Learned estimates of DFT results for possibly hypothetical materials:

Lu/O site exchange in Sr3Lu4O9 (space group #10) (charge: 0) was studied in ML-r2SCAN meta-GGA, where its antisite pair formation energy (nearby sites) equals 9.30 eV.

Within ML-r2SCAN+rVV10, Rb/Mg site exchange in Rb4MgWO6 (space group #5) (charge: 0) is found to have an antisite pair formation energy (nearby sites) of 1.92 eV.

Ag/Sb site exchange in AgSbO2 (space group #194) (charge: 0) was studied in ML-r2SCAN meta-GGA, where its antisite pair formation energy (nearby sites) equals 2.31 eV.

Within ML-r2SCAN meta-GGA, Sn/Zn site exchange in LaScZnSn (space group #216) (charge: 0) is found to have an antisite pair formation energy (nearby sites) of 0.22 eV.

Mn/Ru site exchange in SrMnRuGe2 (space group #119) (charge: 0) was studied in ML-r2SCAN meta-GGA, where its antisite pair formation energy (nearby sites) equals 0.18 eV.

O/Cd site exchange in PbCd6O8 (space group #225) (charge: 0) was studied in ML-r2SCAN meta-GGA, where its antisite pair formation energy (nearby sites) equals 5.35 eV.

Within ML-r2SCAN meta-GGA, Co/Cu site exchange in Co2CuGa (space group #225) (charge: 0) is found to have an antisite pair formation energy (nearby sites) of -0.04 eV.

Within ML-r2SCAN meta-GGA, Ti and Zr on each other's sites in Zr3TiN4 (space group Pm-3m) (charge: 0) is found to have an antisite pair formation energy (nearby sites) of -0.25 eV.